Estimates, from a fitted model

Columns: ML-estimated volume resistivity [μΩ·cm]; ML-estimated linear thermal expansion coefficient [10⁻⁶/K]; ML-estimated Debye temperature [K]; ML-estimated melting temperature [kelvins]; ML-estimated formation enthalpy [eV/atom]
MnPd0.9Pt0.1: 19.9 12 346 1765 -0.43
KSr3N: 65 30 145 874 -0.39
B₂Ti₃: 34.4 8 719 2297 -0.70
tetragonal In₈Ir₂Te (#136): 249 13 199 1083 -0.28
Ba9TiGe17: 166 15 233 1277 -0.62
GeSc₃: 151 12 376 1905 -0.67
AlB₂Mn₅: 167 12 588 1583 -0.33
In₄O₁₉Re₆: 363 5.1 429 1681 -1.71